Estimated by a model fitted to DFT

estimated r2SCAN+rVV10 gives cubic PdCu3(110) on a hexagonal Nb3Te4(10-10) substrate a W_sep of 2.07 J/m2.

estimated r2SCAN+rVV10 gives cubic Ca(110) on a face-centered cubic Ag(100) substrate a W_sep of 1.63 J/m2.

estimated r2SCAN+rVV10 gives tetragonal HfSiS(001) on a body-centered cubic Li(110) substrate a W_sep of 1.19 J/m2.

estimated r2SCAN+rVV10 gives I4/mcm Ta2B(001) on P63/mmc Co(0001) a W_sep of 5.12 J/m2.

estimated r2SCAN+rVV10 gives fcc Cu(111) on a hexagonal Ru2B3(10-11) substrate a W_sep of 3.69 J/m2.

estimated r2SCAN+rVV10 predicts that antifluorite Be2C(111) on an ilmenite-type CaSnO3(01-12) substrate has a W_sep of 1.62 J/m2.

estimated r2SCAN+rVV10 predicts that orthorhombic Ti3B4(001) on a tetragonal YPO4(110) substrate (remark: this method failed a lab check: work of separation) has a W_sep of 1.41 J/m2.

estimated r2SCAN+rVV10 predicts that orthorhombic NiGe(101) on a hexagonal Hf5Al3N(10-10) substrate has a W_sep of 3.37 J/m2.

estimated r2SCAN+rVV10 predicts that I41/amd WB(001) on I-42m V3S(110) has a W_sep of 4.18 J/m2.

estimated r2SCAN+rVV10 predicts that monoclinic TiO(201) on a face-centered cubic Au(110) substrate has a W_sep of 2.76 J/m2.

estimated r2SCAN+rVV10 predicts that CsCl-type HoMg(100) on a bct In(110) substrate has a W_sep of 2.31 J/m2.

estimated r2SCAN+rVV10 predicts that I4/mmm MoSi2(110) on Pm-3m TbMg(110) has a W_sep of 2.78 J/m2.

estimated r2SCAN+rVV10 predicts that orthorhombic PdGe(011) on an orthorhombic Ni2Si(100) substrate has a W_sep of 2.78 J/m2.

estimated r2SCAN+rVV10 gives monoclinic CoGe(110) on a NaCl-type TbTe(100) substrate a W_sep of 1.7 J/m2.

estimated r2SCAN+rVV10 gives the interface between Y(0001) and NaTaO3(001) (remark: this method failed a lab check: a work of adhesion's change between two substrates) a W_sep of 1.92 J/m2.

estimated r2SCAN+rVV10 predicts that hexagonal MoS2(0001) on a pyroxene-type BiGaO3(010) substrate has a W_sep of 0.25 J/m2.

estimated r2SCAN+rVV10 predicts that α-Ti3SiC2(0001) on a hexagonal NbSe2(0001) substrate has a W_sep of 3.34 J/m2.

estimated r2SCAN+rVV10 gives orthorhombic HfSi(001) on a cubic BaF2(111) substrate (remark: this method failed a lab check: work of separation) a W_sep of 1.06 J/m2.

estimated r2SCAN+rVV10 predicts that R32 Ni3Se2(01-12) on R3m BaTiO3(11-20) (remark: this method failed a lab check: work of separation) has a W_sep of 0.79 J/m2.

estimated r2SCAN+rVV10 predicts that hexagonal YCu5(0001) on a hexagonal K3As(0001) substrate (remark: this method failed a lab check: work of separation) has a W_sep of 0.74 J/m2.

estimated r2SCAN+rVV10 predicts that tetragonal Ti5Se4(110) on a rhombohedral AgScO2(0001) substrate (remark: this method failed a lab check: work of separation) has a W_sep of 1.08 J/m2.

estimated r2SCAN+rVV10 gives L12 ThRh3(100) on a NaCl-type ThSe(100) substrate a W_sep of 4.05 J/m2.

estimated r2SCAN+rVV10 gives tetragonal TiAl(101) on an inverse perovskite Ti3InN(100) substrate a W_sep of 3.31 J/m2.

estimated r2SCAN+rVV10 predicts that hexagonal LiPd(10-11) on a cubic Co2MnSi(110) substrate has a W_sep of 2.91 J/m2.

estimated r2SCAN+rVV10 predicts that Cd(0001) on Si-ended Mo5Si3(110) (W5Si3 structure) (remark: this method has passed no lab check, and failed one on pairs that react) has a W_sep of 1.36 J/m2.

estimated r2SCAN+rVV10 gives Fe(110) on Y2O3(110) (bixbyite structure) (remark: this method failed a lab check: a work of adhesion's change between two substrates) a W_sep of 1.23 J/m2.

estimated r2SCAN+rVV10 predicts that Fm-3m Rh(110) on F-43m CuI(110) (remark: this method failed a lab check: work of separation) has a W_sep of 1.73 J/m2.

estimated r2SCAN+rVV10 gives Pmmn CuTe(001) on Pm-3m Pd3Sn(100) a W_sep of 1.71 J/m2.

estimated r2SCAN+rVV10 gives cubic FeNi3(110) on a rhombohedral CuGaO2(01-12) substrate (remark: this method failed a lab check: work of separation) a W_sep of 1.72 J/m2.

estimated r2SCAN+rVV10 predicts that hexagonal HfB2(0001) on an orthorhombic Cs2S3(010) substrate (remark: this method failed a lab check: work of separation) has a W_sep of 0.84 J/m2.

estimated r2SCAN+rVV10 gives palmierite-type Ba3V2O8(0001) on a polar orthorhombic ZrO2(210) substrate a W_sep of 0.95 J/m2.

estimated r2SCAN+rVV10 predicts that I41/amd WB(001) on R-3m TlSbTe2(11-20) (remark: this method failed a lab check: work of separation) has a W_sep of 1.25 J/m2.